# Neural-network predictions for materials that may not exist

K3Mg20Al14 (Pm-3m); ML-r2SCAN; volume: 22.1 Å3/atom
MgCo2(NbO4)2 (P21/c); ML-r2SCAN+U; phonon band center: 365 cm^-1
cubic C(111) covered by tetragonal CuGaS2(110), fit 3; ML-r2SCAN+rVV10; interfacial dipole energy: -0.96 eV
SiC(110) (F-43m) covered by hexagonal Ru(0001); ML-r2SCAN+rVV10; shortest interfacial contact distance: 2.09 angstrom
Rh3AuO6 (P2/m); ML-r2SCAN; vibrational Helmholtz free energy at 50 K: 73.5 meV atom⁻¹
Cd3MnTe4 (Pmn21); ML-r2SCAN+rVV10; ω_max: 189 cm^-1
Sn15H7NO3S (P-1); ML-r2SCAN with spin–orbit coupling; CB spin splitting: 0.0 meV
Mg5Be10Te10Se2S3 (P-1); ML-HSE06; predicted band gap with SOC: 2.74 eV
Sn4POSe2 (P2/m); ML-r2SCAN+rVV10; largest principal plasma frequency: 4.49 eV
SrSnCuO5 (C2/c); ML-r2SCAN+U; mean-field estimate of the ordering temperature: 23.1 K
Ca2LaTi2Mn4Zn2 (Imm2); ML-r2SCAN; R at λ = 450 nm: 51.4 %
Na2Hf(PO4)2 (P-3); ML-r2SCAN; c-axis electron effective mass: 1.34 m_e